# Properties predicted by machine learning for materials that may not exist

compound & space group & system & functional & lattice thermal diffusivity (D_lat) [mm²/s] \\
\hline
rhombohedral Cs6GaSb3 & R3 & evaluated at temperature T = 300 K & ML-r2SCAN+rVV10 & 0.369 \\
orthorhombic AgAlSe4Zr & Imma & evaluated at temperature T = 300 K & ML-r2SCAN+rVV10 & 0.74 \\
trigonal AgNbO6Te & P-31c & evaluated at temperature T = 300 K & ML-r2SCAN & 0.91 \\
orthorhombic As2Ge2O7 & Imm2 & evaluated at temperature T = 300 K & ML-r2SCAN & 1.52 \\
monoclinic InLiSSe & Cc & evaluated at temperature T = 300 K & ML-r2SCAN & 4.1 \\
rhombohedral Mn2S4Sc2Te3Tm2 & R-3 & evaluated at temperature T = 300 K & ML-r2SCAN & 1.23 \\
trigonal Ca2S5Sc2 & P-3m1 & evaluated at temperature T = 300 K & ML-r2SCAN+rVV10 & 4.2 \\
rhombohedral Li4MgO4Zn & R-3 & evaluated at temperature T = 300 K & ML-r2SCAN & 2.04 \\
trigonal Cs2H16Ir2Na5Rh & P-3m1 & evaluated at temperature T = 300 K & ML-r2SCAN & 1.01 \\
monoclinic AlKP2S6 & Cc & evaluated at temperature T = 300 K & ML-r2SCAN & 0.73 \\
Hf2Se3S & Pmn21 & at 300 K & ML-r2SCAN+rVV10 & 4.5 \\
rhombohedral Ba3O6RhSc & R-3c & evaluated at temperature T = 300 K & ML-r2SCAN & 2.80 \\
Li16Nb2WO15 & R3c & at 300 K & ML-r2SCAN & 1.24 \\
monoclinic CsHo5Te8 & C2/m & evaluated at temperature T = 300 K & ML-r2SCAN & 0.87 \\
tetragonal CoNa3O2 & P42/mnm & evaluated at temperature T = 300 K & ML-r2SCAN & 0.94 \\
rhombohedral Co3CrS8Sr2 & R-3m & evaluated at temperature T = 300 K & ML-r2SCAN & 3.26 \\
triclinic Ca2ClO4V & P1 & evaluated at temperature T = 300 K & ML-r2SCAN & 0.89 \\
rhombohedral B2O6SrTi & R-3 & evaluated at temperature T = 300 K & ML-r2SCAN & 2.31 \\
orthorhombic Ga2N3Sc & Imm2 & evaluated at temperature T = 300 K & ML-r2SCAN & 28.3 \\
orthorhombic FeGaO4Zn & Imma & evaluated at temperature T = 300 K & ML-r2SCAN+U & 6.3 \\
tetragonal AgAl4GaS8 & P-42m & evaluated at temperature T = 300 K & ML-r2SCAN & 2.12 \\
orthorhombic GaInMn2S8Y2 & Pnma & evaluated at temperature T = 300 K & ML-r2SCAN & 1.02 \\
orthorhombic AuK2O2Rb & Pnnm & evaluated at temperature T = 300 K & ML-r2SCAN & 0.81 \\
orthorhombic Co2CsSe3 & Cmcm & evaluated at temperature T = 300 K & ML-r2SCAN & 0.64 \\